Surrogate-model predictions

When RbAu(110) [Pm-3m] on a TlF(001) [Pbcm] substrate is calculated with ML-estimated r2SCAN+rVV10, the work of interfacial separation is 0.55 J m-2.

We ran ML-estimated r2SCAN+rVV10 on BaAg2(011) [Imma] on a Mo3B2(100) [P4/mbm] substrate and found that its work of interfacial separation is 2.13 J m-2.